README: all listed values are machine-learned estimates of what the stated method would give and should not be cited as calculations or measurements. Some random noise has been added.

Note that the estimated r²SCAN minimum segregation energy (interface minus semiconductor interior, at the most favourable site) for S at an interstitial site at the interface of SiO$_{1.22}$N$_{0.52}$ on Si(001) (remark: an idealized interface; a learned potential made the glass) is about -1.5 eV.
For a system consisting of substitutional P where TaPt$_{2}$ meets Si(001) (remark: an idealized interface), the estimated r²SCAN interfacial segregation energy is about -1.2 eV.
If estimated r²SCAN is used for the Be_Si substitutional defect at the interface of Al$_{2}$Ti$_{2}$O$_{7}$ on Si(001) (remark: an idealized interface; a learned potential made the glass), the resulting segregation energy (best interface site versus semiconductor bulk, negative values favour pile-up) is about -1.3 eV.
The estimated r²SCAN functional places the bulk-to-interface transfer energy (dopant energy at the best interface site minus that in the semiconductor) for Cu at an interstitial site in the interfacial region of Ba/SiGe(110) (remark: an idealized interface) at about -1.6 eV.
